# Learned estimates of DFT results for known or invented materials

Au3Sn2Si3P6 (I-43m, cubic), phosphorus monovacancy by ML-r2SCAN with HSE06 band edges (remark: further charges may be stable) -> E(0/-) - E_VBM 0.01 eV
Ga3RuSe8O22 (P-1) by ML-r2SCAN (remark: without LO-TO splitting) -> highest phonon wavenumber at q = 0 (without LO–TO splitting) 905 cm-1
Mg3Ta2CdAg6O12 (P21/c, monoclinic) by ML-HSE06 -> predicted electronic band gap 2.59 eV
Tl2In4S9 (110) surface (P4/m, tetragonal) by ML-r2SCAN -> VBM depth below vacuum 5.70 eV